Machine-learning estimates, not calculations

compound	theory	remark	work of separation [J/m²]
orthorhombic ZnGeN2(010)/orthorhombic BaSiN2(010)	ML-estimated r2SCAN+rVV10	-	0.66
CsCl-type NdCd(111)/orthorhombic LaGaO3(110)	ML-estimated r2SCAN+rVV10	this method failed a lab check: work of separation	2.16
cubic Ir(100)/tetragonal Nb5Te4(100)	ML-estimated r2SCAN+rVV10	-	2.07
hexagonal Hf3Al3C5(0001)/tetragonal BaTiO3(100)	ML-estimated r2SCAN+rVV10	this method failed a lab check: work of separation	2.75
P21/c Pt5Se4(001) on Fm-3m NaCl(100)	ML-estimated r2SCAN+rVV10	this method failed a lab check: work of separation	0.37
Im-3m Mo(110) on R-3m Bi(01-12)	ML-estimated r2SCAN+rVV10	-	2.67
Zn(0001) on an Y2SiO5(001) substrate	ML-estimated r2SCAN+rVV10	this method failed a lab check: a work of adhesion's change between two substrates	0.83
orthorhombic RuB2(001)/oP10-CrB4(101)	ML-estimated r2SCAN+rVV10	-	3.16
monoclinic HfTe3(001)/hexagonal MnAs(10-10)	ML-estimated r2SCAN+rVV10	-	0.65
Fm-3m ThGe(100) on R-3m RbSmO2(10-11)	ML-estimated r2SCAN+rVV10	this method failed a lab check: work of separation	0.78
α-Pt2Si(100)/fcc Rh(100)	ML-estimated r2SCAN+rVV10	-	3.91
tetragonal Ba2SnO4(001)/cubic MgSe2(100)	ML-estimated r2SCAN+rVV10	-	0.4